AgRb2CsF6 (P21/c); ML-r2SCAN shifted to the HSE06 gap; V-number: 14.5
CeSiS4 (I41/amd); ML-r2SCAN shifted to the HSE06 gap; V-number: 5.51
SnMnTl2Cl6 (Pm-3n); ML-r2SCAN+rVV10 shifted to the HSE06 gap; V-number: 12.8
MgSeO4 (I41/a); ML-r2SCAN shifted to the HSE06 gap; V-number: 53.2
TlCaSbBr6 (P312); ML-r2SCAN+rVV10 shifted to the HSE06 gap; V-number: 11.2
FrRbCaF4 (I4mm); ML-r2SCAN+rVV10 shifted to the HSE06 gap; V-number: 80
C8H6O4 (P21/c); ML-r2SCAN+rVV10 shifted to the HSE06 gap; V-number: 13.8
Mo14H17BrCl2N2Se (P-1); ML-r2SCAN+rVV10 shifted to the HSE06 gap; V-number: 8.5